Estimated by a model fitted to DFT

When Nb on Zr's site next to interstitial N in monoclinic ZrO2 (P21/c) is calculated with ML-estimated DFT-HSE06 (remark: shallow levels aren't counted), the (3+/4+) CTL above the VBM is 1.2 eV.

When Mo_Hf-Zr_Hf in polar orthorhombic hafnium oxide (#29) is calculated with ML-estimated DFT-HSE06 (remark: shallow levels aren't counted), the (-/0) CTL above the VBM is 4.53 eV.

We ran estimated DFT-HSE06 on B_C-Sb_Si in 4H-silicon carbide (remark: shallow levels aren't counted) and found that its (0/+) CTL above the VBM is 0.17 eV.

When Ga_P-Mg_In in cubic indium phosphide (#216) is calculated with estimated DFT-HSE06 (remark: shallow levels aren't counted), the (2-/-) CTL above the VBM is 1.29 eV.

We ran ML-predicted DFT-HSE06 on As on Zr's site next to Ti on Hf's site in HfZrO4 (Pc) (an ordered alloy) (remark: shallow levels aren't counted) and found that its (+/2+) CTL above the VBM is 0.51 eV.

When Be_Zr-Vac_Si in zirconium silicate (#141) is calculated with ML-predicted DFT-HSE06 (remark: shallow levels aren't counted), the (0/+) CTL above the VBM is 0.57 eV.

When As on In's site next to Ti on Ga's site in InGaZnO4 (P2/m) (an ordered alloy) is calculated with ML-DFT-HSE06 (remark: shallow levels aren't counted), the (+/3+) CTL above the VBM is 2.21 eV.

We ran ML-predicted DFT-HSE06 on tellurium incorporated on the oxygen sublattice next to vanadium at an interstitial site in sinoite (disilicon dinitride oxide) (remark: shallow levels aren't counted) and found that its (+/2+) CTL above the VBM is 2.19 eV.

When Cl_O-Fe_Zn in B4 zinc oxide is calculated with surrogate DFT-HSE06 (remark: shallow levels aren't counted), the (+/2+) CTL above the VBM is 1.01 eV.

We ran ML-predicted DFT-HSE06 on Be_Mo-Li_i in 2H-molybdenum disulfide (#194) (remark: shallow levels aren't counted) and found that its (2-/-) CTL above the VBM is 0.71 eV.

We ran surrogate DFT-HSE06 on Sn_La-Vac_La in rhombohedral lanthanum aluminate (remark: shallow levels aren't counted) and found that its (+/2+) CTL above the VBM is 0.16 eV.

We ran ML-estimated DFT-HSE06 on C_i-Ga_i in hexagonal gallium nitride (remark: shallow levels aren't counted) and found that its (-/0) CTL above the VBM is 3.19 eV.

We ran ML-estimated DFT-HSE06 on C on Y's site next to interstitial Cl in cubic Y2O3 (Ia-3) (remark: shallow levels aren't counted) and found that its (3+/4+) CTL above the VBM is 0.11 eV.

When N on O's site next to Re on Si's site in alpha-quartz SiO2 (P3221) is calculated with ML-predicted DFT-HSE06 (remark: shallow levels aren't counted), the (+/2+) CTL above the VBM is 1.69 eV.

We ran ML-DFT-HSE06 on Li_Al-N_i in theta-alumina (#12) (remark: shallow levels aren't counted) and found that its (2-/-) CTL above the VBM is 3.98 eV.

When B_Ga-N_i in cubic gallium arsenide is calculated with ML-estimated DFT-HSE06 (remark: shallow levels aren't counted), the (0/+) CTL above the VBM is 0.25 eV.

When Cd_La-Vac_O in hexagonal lanthanum oxide (#164) is calculated with estimated DFT-HSE06 (remark: shallow levels aren't counted), the (0/+) CTL above the VBM is 3.96 eV.

When Fe_Sn-Fe_i in tetragonal rutile tin dioxide is calculated with ML-predicted DFT-HSE06 (remark: shallow levels aren't counted), the (2+/3+) CTL above the VBM is 0.55 eV.

When Sn on Ge's site next to interstitial N in rutile GeO2 (P42/mnm) is calculated with surrogate DFT-HSE06 (remark: shallow levels aren't counted), the (0/+) CTL above the VBM is 1.92 eV.

We ran ML-estimated DFT-HSE06 on O_N-Na_i in wurtzite aluminum nitride (#186) (remark: shallow levels aren't counted) and found that its (0/2+) CTL above the VBM is 4.11 eV.

We ran estimated DFT-HSE06 on N on Se's site next to interstitial Fe in 2H-WSe2 (P63/mmc) (remark: shallow levels aren't counted) and found that its (0/+) CTL above the VBM is 1.02 eV.

We ran estimated DFT-HSE06 on Si_Ce-Vac_O in cubic ceria (remark: shallow levels aren't counted) and found that its (2+/3+) CTL above the VBM is 0.59 eV.

When B_Si-Se_Ge in zinc blende Si0.5Ge0.5 (ordered alloy) is calculated with estimated DFT-HSE06 (remark: shallow levels aren't counted), the (-/0) CTL above the VBM is 1.08 eV.

We ran estimated DFT-HSE06 on C_i-Fe_i in carbon (#227) (remark: shallow levels aren't counted) and found that its (+/2+) CTL above the VBM is 0.21 eV.